ML estimates for real and hypothetical materials (not first-principles results)

We ran ML-r2SCAN+U on Pt/Pd site exchange in SrPdPt2O6 in Cmmm (charge: 0) and found that its energy required to interchange two atoms on nearby lattice sites is 0.59 eV.
We ran ML-HSE on La2ThS5 in Pnma and found that its electronic dielectric constant is 6.71.
We ran ML-r2SCAN+rVV10 with HSE06 band edges on Cu(001) on BaSO4(001) (baryte structure) and found that its n-type SBH is 3.87 eV.
We ran ML-r²SCAN on Pr2SiO4(CN2) in P-1 and found that its bulk elastic modulus is 106 GPa.
When Mn2ZnFe2PC2 in Cmm2 is calculated with ML-r²SCAN, the predicted band gap is 0.00 eV.
We ran ML-r²SCAN on VGe2 deposited on GaAs(100) and found that its interface energy per unit area is 1.12 J/m².
When La6NiSn2 in Fm-3m is calculated with ML-r²SCAN, the electron-phonon resistivity at 300 K is 148 μΩ cm.
We ran ML-DD-RSH-CAM with spin-orbit coupling on BaSrBe4N4 in P31c and found that its predicted band gap is 2.53 eV.